| Compound | Symmetry | Theory | Resistivity times mean free path along worst axis [×10⁻¹⁶ Ω m²] |
|---|---|---|---|
| Zr2Pd2Cu3 | P6/mmm | ML-r2SCAN meta-GGA | 18.1 |